- NbO in contact with Si(111), with interfacial Ge: ML-r2SCAN with HSE06 band edges (remark: this method failed a lab check) Schottky barrier height for electrons 0.38 eV
- ScNi2 in contact with In2AsP(001): ML-r2SCAN with HSE06 band edges (remark: this method failed a lab check) Schottky barrier height for electrons -0.22 eV
- Lu5Si3 in contact with Si(110): ML-r2SCAN with HSE06 band edges (remark: this method failed a lab check) Schottky barrier height for electrons 0.34 eV
- TaB2 in contact with c-BN(001): ML-r2SCAN with HSE06 band edges (remark: this method failed a lab check) Schottky barrier height for electrons 2.74 eV
- YGa in contact with diamond(001): ML-r2SCAN with HSE06 band edges (remark: this method failed a lab check) Schottky barrier height for electrons 4.24 eV
- Y3Au2 on Si(001), with segregated Au: ML-r2SCAN with HSE06 band edges (remark: this method failed a lab check) Schottky barrier height for electrons 0.15 eV
- PtTe in contact with Ge(110): ML-r2SCAN with HSE06 band edges (remark: this method failed a lab check) Schottky barrier height for electrons 0.69 eV
- NbSn2 in contact with 3C-SiC(001): ML-r2SCAN with HSE06 band edges (remark: this method failed a lab check) Schottky barrier height for electrons 0.42 eV
- Ta2Si on β-Ga2O3(010): ML-r2SCAN with HSE06 band edges (remark: this method failed a lab check) Schottky barrier height for electrons 0.30 eV
- ZrIr3 in contact with SiGe(110): ML-r2SCAN with HSE06 band edges (remark: this method failed a lab check) Schottky barrier height for electrons 0.67 eV
- VPd2 on InGaP2(001): ML-r2SCAN with HSE06 band edges (remark: this method failed a lab check) Schottky barrier height for electrons 0.85 eV
- YH2 on SiGe(110): ML-r2SCAN with HSE06 band edges (remark: this method failed a lab check) Schottky barrier height for electrons 0.57 eV
- Hf5Si3 in contact with BP(001): ML-r2SCAN with HSE06 band edges (remark: this method failed a lab check) Schottky barrier height for electrons 0.95 eV
- Ti2N in contact with F-terminated diamond(001): ML-r2SCAN with HSE06 band edges (remark: this method failed a lab check) Schottky barrier height for electrons 0.73 eV
- Rh2Si in contact with GaN(0001): ML-r2SCAN with HSE06 band edges (remark: this method failed a lab check) Schottky barrier height for electrons 1.22 eV
- NbRh in contact with BeTe(001): ML-r2SCAN with HSE06 band edges (remark: this method failed a lab check) Schottky barrier height for electrons 2.03 eV